{"formula": "La₂CuAgSb₂", "sg": "P6₃/mmc", "xc": "ML-DFT (r2SCAN)", "remark": "without LO-TO splitting", "maximum zone-center phonon frequency (no LO-TO splitting) [cm⁻¹]": 177}
{"formula": "CaFe₂Ge₂", "sg": "P3m1", "case": "neutral Ge vacancy, Ge-rich conditions", "xc": "ML-DFT (r2SCAN)", "energy of formation [eV]": 2.1}
{"formula": "Zr", "sg": "P63/mmc", "case": "dilute Cr solute", "xc": "ML-DFT (r2SCAN)", "dissolution energy from the elemental solute [eV]": 0.8}
{"formula": "amorphous Si79Ni13Ge8 oxynitride with 40% N", "xc": "ML-r2SCAN+rVV10", "remark": "a learned potential made the glass", "mass density ρ_m [g/cc]": 3.0}
{"formula": "TaCuAl₂ (111) surface", "sg": "P4/mmm", "xc": "ML-DFT (PBEsol)", "specific surface energy [J m-2]": 2.1}
{"formula": "HfIr₃(100) [Pm-3m] contact to CaO₂(001) [I4/mmm]", "xc": "ML-r2SCAN+rVV10 with HSE06 band edges", "remark": "this method failed a lab check", "electron Schottky barrier [eV]": 3.5}
{"formula": "LiInO2", "sg": "R-3m", "case": "Cl on O's site", "xc": "ML-r2SCAN with HSE06 band edges", "remark": "further charges may be stable", "(0/+1) defect level above the top of the valence band [eV]": 3.8}
{"formula": "C₁₂H₁₃CdNO₆S₂", "sg": "P2₁", "case": "Cd vacancy diffusion, ion charge: 2, path: the easiest", "xc": "ML-r2SCAN+rVV10 on a learned potential's paths", "activation barrier for hopping [eV]": 1.4}
{"formula": "amorphous Al41Hf30Ta29 oxide", "xc": "ML-r2SCAN with HSE06's shift", "remark": "a learned potential made the glass; this method failed a lab check", "estimated band gap energy by the Tauc method [eV]": 5.0}
{"formula": "SrLaSc₆InSiO₁₅", "sg": "Cc", "xc": "ML-DFT (r2SCAN)", "incompressibility [GPa]": 148}
{"formula": "Ca₆Sb₂AsP", "sg": "P2₁/c", "case": "Fe-for-Ca substitution", "xc": "ML-DD-RSH-CAM", "remark": "further charges may be stable", "(-1/0) defect level above the top of the valence band [eV]": 1.8}
{"formula": "CrSb(10-11) [P6₃/mmc] grown on BaMgF₄(010) [Cmc2₁]", "xc": "ML-r2SCAN+rVV10", "remark": "this method failed a lab check", "W_sep [J m-2]": 0.7}
{"formula": "a-HfO₂–La₂O₃–SiO₂–TiO₂ (55 mol% HfO₂, 17 mol% La₂O₃, 18.7 mol% SiO₂, 9.4 mol% TiO₂)", "xc": "ML-r2SCAN with HSE06's shift", "remark": "a learned potential made the glass; this method failed a lab check", "estimated band gap energy by the Tauc method [eV]": 4.7}
{"formula": "a-ZrO₂–SiO₂–Y₂O₃ (45.3 mol% ZrO₂, 38.4 mol% SiO₂, 16.3 mol% Y₂O₃)", "xc": "ML-r2SCAN+rVV10", "remark": "a learned potential made the glass", "Young modulus [GPa]": 107}
{"formula": "crystalline YZrN₂/amorphous Al₂O₃ stack, with 7 interfacial O atoms per nm²", "xc": "ML-DFT (r2SCAN)", "remark": "a learned potential made the glass; this method failed a lab check", "effective work function of the metal on the dielectric [eV]": 4.3}
{"formula": "amorphous Mg77S23 oxide", "xc": "an ML model of a learned potential", "ρ_mass [g/cc]": 3.0}
{"formula": "Sr₃Ga₂O₆", "sg": "P-1", "case": "neutral O vacancy, O-rich conditions", "xc": "ML-DFT (r2SCAN)", "energy of formation [eV]": 4.3}
{"formula": "a-SiO₂–SrO–Al₂O₃ (75.9 mol% SiO₂, 21.5 mol% SrO, 2.6 mol% Al₂O₃)", "xc": "ML-DFT (r2SCAN)", "remark": "a learned potential made the glass", "estimated electronic band gap taking tail states into account [eV]": 4.4}
{"formula": "Zn₂Sn₂SbAs₃", "sg": "C2", "xc": "ML-r2SCANh", "estimated bandgap [eV]": 0.6}
{"formula": "CoTcO₃", "sg": "R-3", "xc": "ML-r2SCAN+U", "remark": "without LO-TO splitting", "maximum zone-center phonon frequency (no LO-TO splitting) [cm⁻¹]": 671}
{"formula": "amorphous Ga₀.₆Sr₀.₄O₁.₃ deposited on GaN", "xc": "ML-r2SCAN with hybrid band edges", "remark": "a learned potential made the glass; this method failed a lab check", "ΔE_c (Ga₀.₆Sr₀.₄O₁.₃ minus GaN) [eV]": 1.0}
{"formula": "amorphous Y84Zr16 oxynitride with 29% N", "xc": "ML-r2SCAN with HSE06's shift", "remark": "a learned potential made the glass; this method failed a lab check", "estimated band gap energy by the Tauc method [eV]": 3.4}
{"formula": "NiHo₈O₆ (101) surface", "sg": "P2/c", "xc": "ML-DFT (r2SCAN)", "work function [eV]": 2.8}
{"formula": "SiGe (87.5% Ge)/GaAs heterostructure grown on Ge(110)", "xc": "ML-HSE06 with spin–orbit coupling", "remark": "this method failed a lab check", "band offset CBM(GaAs) − CBM(Si₀.₁₂₅Ge₀.₈₇₅) [eV]": 0.0}
{"formula": "KCo₃Ir₄O₁₂", "sg": "Im-3", "xc": "ML-DFT (r2SCAN)", "formation enthalpy [eV atom⁻¹]": -1.0}
{"formula": "NaZn4P3", "sg": "P4/mmm", "xc": "ML-TASK", "estimated bandgap [eV]": 1.2}
{"formula": "CuAlSnSe₄", "sg": "I-4", "xc": "ML-DFT (r2SCAN)", "rigidity modulus [GPa]": 23}
{"formula": "KSn₆Te₁₀", "sg": "R-3m", "xc": "ML-hybrid DFT (HSE06)", "estimated bandgap [eV]": 0.0}
{"formula": "gadolinium gallium garnet (Gd₃Ga₅O₁₂)", "case": "neutral O vacancy, O-rich conditions", "xc": "ML-DFT (r2SCAN)", "energy of formation [eV]": 5.0}
{"formula": "Ni₅₂Y₃₀P₁₈ metallic glass", "xc": "ML-DFT (r2SCAN)", "remark": "a learned potential made the glass; the modulus is about 15% above a fully relaxed glass's", "Young modulus [GPa]": 88}
{"formula": "YCo₁₂B₆ (10-17) surface", "sg": "R-3m", "xc": "ML-DFT (r2SCAN)", "specific surface energy [J m-2]": 2.6}
{"formula": "Pb(001) on Sn-ended SrSnO3(010) (orthorhombic perovskite structure)", "xc": "ML-r2SCAN+rVV10", "remark": "this method failed a lab check", "W_sep [J m-2]": 0.8}